Estimated by a model fitted to DFT

Q: What does ML-estimated r2SCAN+rVV10 give for rhombohedral MgPdF<sub>6</sub>(01-12) with an orthorhombic Cu<sub>3</sub>Sn(100) overlayer (remark: this method failed a lab check: work of separation)?
A: The work of interfacial separation is 2.08 J/m^2.

Task: estimate the ML-estimated r2SCAN+rVV10 result for tetragonal Zr<sub>3</sub>Te(101) with a hexagonal VB<sub>2</sub>(10-11) overlayer.
Answer: work of interfacial separation 3.12 J/m^2

Q: What does ML-estimated r2SCAN+rVV10 give for Imm2 Cu2GeTe3(121) on P-31m Ta2N(11-2-1)?
A: The work of interfacial separation is 2.43 J/m^2.

Q: What does ML-estimated r2SCAN+rVV10 give for Ce(001) on a C-ended WC(0001) substrate (remark: this method has passed no lab check, and failed one on pairs that react)?
A: The work of separation (WoS) is 6.13 J/m^2.